# A fitted model's guesses for possibly hypothetical materials

Formula & Symmetry & System & Functional & Formation energy [eV] \\
\hline
Zr(CO3)2 & P31c & neutral O vacancy, O-rich & ML-r²SCAN & 4.23 \\
ordered AgIn0.5Al0.5Se2 & #82 & neutral vacant Ag site, Ag-rich & ML-r2SCAN+rVV10 & 0.69 \\
Nb4BaO11 & #182 & neutral vacant Nb site, Nb-rich & ML-r²SCAN & 13.92 \\
AlHfPd2 & #225 & neutral vacant Pd site, Pd-rich & ML-r²SCAN & 1.52 \\